Machine-learning estimates, not calculations

TiAl(110)/ThN(100) interface
functional: surrogate r2SCAN+rVV10
separation work: 1.91 J/m2

Pd7Se4(110)/WTe2(001) interface
functional: surrogate r2SCAN+rVV10
separation work: 0.94 J/m2

Pm(0001)/InSbS3(001) interface
functional: surrogate r2SCAN+rVV10
remark: this method failed a lab check: work of separation
separation work: 2.67 J/m2

P4/mmm CoPt(101) on Fm-3m TiC(100)
functional: surrogate r2SCAN+rVV10
separation work: 2.68 J/m2

CuAl(11-2)/LiZn(100) interface
functional: surrogate r2SCAN+rVV10
separation work: 2.03 J/m2

P4/mmm MnAl(001) on Fm-3m LaS(100)
functional: surrogate r2SCAN+rVV10
separation work: 1.76 J/m2

VIr3(110)/NiMnSb(100) interface
functional: surrogate r2SCAN+rVV10
separation work: 4.46 J/m2

Ru5Si3(010)/SnSe2(0001) interface
functional: surrogate r2SCAN+rVV10
remark: this method failed a lab check: work of separation
separation work: 2.06 J/m2

MnGa(001)/Ac(111) interface
functional: surrogate r2SCAN+rVV10
separation work: 2.31 J/m2

Ir(001) on Zr-terminated 211 MAX-type Zr2SnC(0001)
functional: surrogate r2SCAN+rVV10
remark: this method has passed no lab check, and failed one on pairs that react
ideal work of separation (W_sep): 6.03 J/m2

Cr(110)/Pb2ZrTiO6(100) [perovskite (110)] interface
functional: surrogate r2SCAN+rVV10
remark: this method failed a lab check: work of separation
separation work: 2.54 J/m2

IrGe(001)/NbP(101) interface
functional: surrogate r2SCAN+rVV10
separation work: 2.98 J/m2